Machine-learning estimates, not calculations

Task: estimate the ML-estimated HSE result for the (I_O + Ti_Hf) complex in baddeleyite-type hafnium(IV) oxide (remark: shallow levels aren't counted).
Answer: acceptor ionization energy (-1/0) 4.94 eV

Q: What does ML-HSE give for Si on Ca's site next to Zr on Ca's site in CaF2 in Fm-3m (remark: shallow levels aren't counted)?
A: The trap level E_t − E_v (+2/+4) is 5.65 eV.